Surrogate-model predictions

Within estimated HSE06, the Hf interstitial adjacent to Mn at an interstitial site in polar orthorhombic HfO2 is found to have a binding energy (positive if they attract) (Hf_i(-2) + Mn_i(-1) → Hf_i–Mn_i(-3)) of 0.76 eV.

Within ML-estimated HSE06, Zr on the Si sublattice paired with Sr occupying one Si site at nearest-neighbour distance in quartz (SiO2) in P3221 (remark: shallow levels aren't counted) is found to have a ε(+1/0) referenced to the valence band edge of 0.97 eV.

Within surrogate HSE06, C on O's site next to interstitial N in bixbyite Sc2O3 (remark: shallow levels aren't counted) is found to have a thermodynamic 0/-1 level above the valence band of 3.8 eV.

A complex of a C_Si substitution and Na substituting for C in 4H-SiC was studied in ML-estimated HSE06 (remark: shallow levels aren't counted), where its +1/0 level, VBM-referenced equals 1.27 eV.

Within ML-HSE06, C at an O site beside As on the Zr site in monoclinic ZrO2 in P21/c (remark: shallow levels aren't counted) is found to have a transition level above valence band (+1/-1) of 3.11 eV.

Within ML-HSE06, one N atom in place of a host C atom with an extra Fe atom between lattice sites as its nearest neighbour in C in Fd-3m is found to have a charge-neutral pair binding energy of 2.81 eV.

The S_N substitutional defect in the first coordination shell of one Ag atom in place of a host Ga atom in wurtzite GaN was studied in estimated HSE06 (remark: shallow levels aren't counted), where its transition level above valence band (0/-1) equals 1.15 eV.

Within ML-predicted HSE06, B on Hf's site next to Si on Zr's site in HfZrO4 in Pc (an ordered alloy) is found to have a pair binding energy at total charge -1 of 0.77 eV.

N migration by the interstitial mechanism in GaSb in F-43m (zinc-blende, charge -2) was studied in estimated HSE06, where its migration energy equals 1.15 eV.

Interstitially diffusing Mn, q = +3 in ZnTe (zinc-blende) was studied in ML-estimated HSE06, where its migration barrier equals 0.84 eV.

Within ML-predicted HSE06, Ge at an In site paired with substitutional Ta on the Ga sublattice in crystalline InGaZnO4, with Ga and Zn ordered in rows is found to have a binding energy (attraction positive) for Ge_In(+1) + Ta_Ga(+2) → Ge_In–Ta_Ga(+3) of -0.43 eV.

Nb(La) diffusing via V(La) with charge -3 in La2O3 in P-3m1 (hexagonal) was studied in ML-estimated r2SCAN, where its rate-limiting migration barrier equals 1.9 eV.

Within estimated hybrid DFT (HSE06), Ga on O's site next to interstitial vanadium (V, which isn't a vacancy) in α-Al2O3 in R-3c is found to have an association energy for n-type limit, E$_F$ = E$_c$ (positive if bound) of 0.95 eV.

Within ML-estimated HSE06, Ba occupying one Mo site in the first coordination shell of Si on the Mo sublattice in molybdenite (MoS2) in P63/mmc is found to have a binding energy (positive if they attract) (Ba_Mo(0) + Si_Mo(-1) → Ba_Mo–Si_Mo(-1)) of 1.52 eV.

Within estimated HSE06, a complex of the S_As substitutional defect and the Sb-on-Ga substitution at nearest-neighbour separation in cubic GaAs is found to have a binding energy (positive if they attract) (between neutral defects) of 0.37 eV.

The V_Ga defect adjacent to Y occupying one Ga site in zinc-blende GaP was studied in ML-estimated HSE06 (remark: shallow levels aren't counted), where its -1/-2 level relative to the VBM equals 0.87 eV.

One Ge atom in place of a host Sn atom and the B_Sn substitutional defect side by side in rutile SnO2 was studied in estimated HSE06, where its binding energy of the pair in charge state +2 equals 0.4 eV.

Within surrogate HSE06, the nearest-neighbour configuration of a single Sr atom replacing La and the Mn-on-La substitution in rhombohedral LaAlO3 in R-3c (remark: shallow levels aren't counted) is found to have a transition level above valence band (-2/-3) of 4.99 eV.

Within estimated HSE06, the Li_W-Si_W complex in bulk 2H-WSe2 is found to have a binding energy (positive if they attract) (between neutral defects) of 0.88 eV.

A complex of La on the Ge site and Sc on the Ge site in α-quartz GeO2 in P3121 was studied in estimated HSE06, where its binding energy for all-neutral constituents equals 1.28 eV.

The C_N-In_Si complex in Si2N2O in Cmc21 was studied in ML-estimated HSE06, where its fixed-charge binding energy (q = +2) equals 1.29 eV.

Interstitial Lu carrying total charge +1 in InGaAs2 in P-4m2 (ordered zinc-blende) was studied in surrogate HSE06, where its migration enthalpy equals 1.08 eV.

A nearest-neighbor pair of a Mo atom occupying a Ga site and a Li atom occupying a Ga site in β-Ga2O3 was studied in estimated HSE06, where its binding energy for E_F pinned at mid-gap equals 1.87 eV.

Within surrogate r2SCAN, the K_Y-V_Y pair in charge state -5 in Y2O3 in Ia-3 (bixbyite) is found to have a migration energy of 2.53 eV.

In on Si's site next to Sn on Si's site in β-Si3N4 was studied in ML-HSE06, where its energy lowering upon pairing, In_Si(-1) + Sn_Si(0) → In_Si–Sn_Si(-1) equals -0.17 eV.

Within ML-HSE06, C occupying one Ce site directly beside Se occupying one O site in fluorite CeO2 is found to have a binding energy of the pair in charge state +6 of 3.42 eV.

A nearest-neighbor pair of a H_i interstitial and Ga in place of one P atom in ZB InP was studied in estimated HSE06 (remark: shallow levels aren't counted), where its +2/+1 thermodynamic level below the CBM equals 1.28 eV.

The La_Al-Si_Al pair in wurtzite AlN was studied in estimated HSE06, where its binding energy (positive if they attract) (La_Al(0) + Si_Al(-1) → La_Al–Si_Al(-1)) equals 0.63 eV.

The Ca_Zn-Cl_O complex in wurtzite ZnO was studied in ML-HSE06, where its energy released by the reaction Ca_Zn(0) + Cl_O(+1) → Ca_Zn–Cl_O(+1) equals -0.08 eV.

Al on Ge's site next to interstitial Ni in germanium was studied in surrogate HSE06 (remark: shallow levels aren't counted), where its distance of the 0/-1 level below the conduction band equals 0.46 eV.

Within surrogate HSE06, an interstitial Na atom directly beside an interstitial H atom in diamond cubic Si in Fd-3m is found to have a binding energy (positive if they attract) (between neutral defects) of 1.5 eV.

One Zn atom in place of a host Mg atom in the first coordination shell of Li occupying one Mg site in MgO in Fm-3m was studied in surrogate HSE06 (remark: shallow levels aren't counted), where its thermodynamic 0/-1 level above the valence band equals 1.45 eV.